Estimates, from a fitted model

# ML-estimated lattice constant a [Å]; ML-estimated highest zone-center phonon frequency [cm^-1]; ML-estimated fusion temperature [K]; ML-estimated incompressibility [GPa]; ML-estimated Young's modulus [GPa]
tetragonal Li₂GePbSe₄ [#121], 6.8 359 1013 37 39.1
Zn0.52Mg0.48O [P63mc], 3.26 602 2237 130 136
SmAgSn [P-62m], 5.97 171 1611 71 104
tetragonal La₅Os₃ [#140], 10.1 191 1349 65 57
tetragonal Sr₂ZnSi₂S₆O [#113], 9.4 801 1347 56 64
cubic Na₈Si₀.₂₅Sn₀.₇₅Sb₄ [#227], 11.6 283 916 22 24.4
trigonal SmCrTeO₆ [#163], 5.14 727 2063 150 184
cubic Tl₂Co₂S₇ [#227], 8.6 424 964 43 56
rhombohedral Ge₀.₃Sn₀.₇Bi₆Te₁₀ [#166], 4.39 146 832 35 47.3
hexagonal Ga₃Ni [#194], 6.21 272 799 100 132
tetragonal Zr₀.₉V₀.₁O₂ [#136], 4.67 780 2462 190 236
tetragonal Y₂TeO₂ [#139], 3.89 501 2248 90 106
Y3Mn2Sb3O14 [R-3m], 8.0 767 1855 170 206
tetragonal SmGdNi₁.₉₃Cd [#127], 7.1 205 1178 70 75
cubic K₄InSbCl₁₂ [#225], 10.5 342 704 14 16.0
CrNi2Sn [Fm-3m], 5.96 223 1420 150 115
Y2TiNbSe7 [Fd-3m], 10.2 286 1555 67 79
tetragonal MnRu₂Ga₂O₈ [#142], 9.1 751 1492 180 165
cubic V₂Zn₃Se₃O₁₂ [#230], 10.0 900 1125 57 69
tetragonal LiCeAl₃ [#107], 4.53 393 1282 62 105
rhombohedral DyFe₃(LaO₃)₄ [#155], 6.6 677 2006 160 179
cubic Zr₃.₈₅Sn₀.₁₅Co₂O [#227], 12.0 430 1694 160 159
Ta4Pt2N [Fd-3m], 9.2 539 2327 310 300
tetragonal SrHo₂PdO₅ [#127], 6.7 703 2252 150 182
cubic Yb₃Si₆Pd₂₀ [#225], 8.4 339 1621 170 140
hexagonal SNiW [#194], 5.86 427 1493 150 164
tetragonal AlHo₂O₂ [#139], 4.40 522 2037 120 165
tetragonal DyMg₂Ir₁₀ [#139], 6.4 291 2075 240 259
cubic Cs₀.₅₅W₀.₄₅Pd₃O₄ [#223], 7.6 732 1394 140 110
hexagonal CeMg₂Pt₉ [#194], 4.76 253 1830 180 185
tetragonal Sr₂CuSb₃ [#115], 4.64 172 1270 45 63
tetragonal Ba₆Ni₈S₁₅ [#87], 5.27 350 1538 47 67